Within ML-r2SCAN+rVV10, melt-quenched amorphous Y0.21Te0.69S0.1 (remark: a learned potential made the glass) is found to have an E of 25.9 GPa.

Ni9PdSb2 [P4/mmm, No. 123] was studied in ML-DFT (r2SCAN), where its unscreened plasma frequency equals 2.74 eV.

the Mo(Rh) alloy at 600 K was studied in ML-DFT (r2SCAN), where its GB segregation free energy equals -1.25 eV.

Sr(111)/A-type sesquioxide-type La2O3(0001) was studied in ML-r2SCAN+rVV10 with HSE06 band edges, where its n-type Schottky barrier equals 0.77 eV.

LiFeGaSi3As6 [P21, No. 4] was studied in ML-hybrid DFT (HSE06), where its estimated bandgap equals 1.53 eV.

amorphous Al2O3 with a crystalline Hf3TaN4 metal gate, with 2 interfacial O atoms per nm² was studied in ML-DFT (r2SCAN) (remark: a learned potential made the glass; this method failed a lab check), where its eWF equals 4.51 eV.

Within ML-DFT (r2SCAN), Zr in Pt at 400 K is found to have a GB segregation free energy of -0.26 eV.

CuAl(001) on top of Cu2ZnGeSe4(001) was studied in ML-r2SCAN+rVV10 (remark: this method failed a lab check), where its work of separation equals 1.40 J/m².

the interface of Ga0.1875Al0.8125P with AlP on Hg0.3125Mg0.6875S(001) was studied in ML-HSE06 + spin-orbit coupling (remark: this method failed a lab check), where its Ev(first layer) - Ev(second layer) equals 0.10 eV.

Within ML-hybrid DFT (HSE06), CuCdAlTe3 [Cm, No. 8] is found to have an ion-clamped dielectric constant of 7.60.

Lu2ZrC2 [P3m1, No. 156] was studied in ML-DFT (r2SCAN), where its formation energy per atom equals -0.66 eV per atom.

Within ML-DFT (r2SCAN), AuGeSi4 [R-3m, No. 166] is found to have an estimated bandgap of 0.00 eV.

Interstitial F in NaSr6O6F [R-3, No. 148] was studied in ML-r2SCAN with HSE06 band edges (remark: further charges may be stable), where its acceptor level (−/0) above Ev equals 1.41 eV.

Tl4AtBr3O15 [P-43m, No. 215] was studied in ML-DFT (r2SCAN), where its shear modulus G equals 11.8 GPa.

a-Fe0.86Si0.07B0.07 was studied in ML-DFT (r2SCAN) (remark: a learned potential made the glass), where its mass density (ρ) equals 7.31 g/cm^3.

Ag(001)/rock salt-type TiC(110) was studied in ML-r2SCAN+rVV10 (remark: this method failed a lab check), where its work of separation equals 2.37 J/m².

amorphous Al2O3 with a Ba3Au metal gate, with 4.5 interfacial O atoms per nm² was studied in ML-DFT (r2SCAN) (remark: a learned potential made the glass; this method failed a lab check), where its eWF equals 3.21 eV.

Within ML-DFT (r2SCAN), Mo2Zn21Se6 [P1] is found to have an unscreened plasma frequency of 2.10 eV.

Sr3CaN2 [P21/c, No. 14] was studied in ML-DFT (r2SCAN), where its unscreened plasma frequency equals 1.76 eV.

Dilute-limit Ni incorporation in La [P63/mmc, No. 194] was studied in ML-DFT (r2SCAN), where its solution enthalpy referenced to the pure solute element equals 0.34 eV.

In3Po2Te2 [R-3m, No. 166] was studied in ML-DFT (r2SCAN), where its intrinsic resistivity at 300 K equals 70 micro-ohm cm.

Zn migration by the vacancy mechanism in BiZnS3 [P-1] (charge: 2, path: the easiest) was studied in ML-r2SCAN on a learned potential's paths, where its migration energy barrier equals 1.20 eV.

Within an ML model of a dielectric-dependent hybrid + spin-orbit coupling, the interface of LaY0.25Sc0.75O3 with Pb0.5Ca0.5SnO3 on Ba0.5Pb0.5ZrO3(001) (remark: this method failed a lab check) is found to have an Ev(first layer) - Ev(second layer) of -0.50 eV.

Within ML-hybrid DFT (HSE06), an O vacancy defect in GaTaO4 [P2/c, No. 13] (remark: further charges may be stable) is found to have an acceptor level (−/0) above Ev of 4.66 eV.

Within ML-DFT (r2SCAN), La5Ti2B6 [R-3m, No. 166] is found to have an estimated bandgap of 0.00 eV.

Within ML-r2SCAN, quasi-harmonic to first order, NiPd8Ag2 [C2/m] is found to have a r2SCAN-calculated average linear thermal expansivity at room temperature of 13.2 ppm/K.

Fm-3m CaS(100) on Fm-3m Al(110) was studied in ML-r2SCAN+rVV10 (remark: this method failed a lab check), where its work of separation equals 0.73 J/m².

the (010) TaMo3 surface [Immm, No. 71] was studied in ML-DFT (r2SCAN), where its WF equals 4.58 eV.

Within ML-DFT (r2SCAN), the Ru(Zn) alloy at 850 K is found to have a GB segregation free energy of -0.46 eV.

Within ML-hybrid DFT (HSE06), Cd3BeTe4 [P-43m, No. 215] is found to have an estimated bandgap of 2.08 eV.

melt-quenched amorphous Te0.61Ti0.23Hf0.16O2 was studied in ML-r2SCAN+rVV10 (remark: a learned potential made the glass), where its ΔEf equals -2.00 eV per atom.

melt-quenched amorphous Ga0.29P0.05Te0.66 was studied in ML-r2SCAN+rVV10 (remark: a learned potential made the glass), where its ΔEf equals -0.17 eV per atom.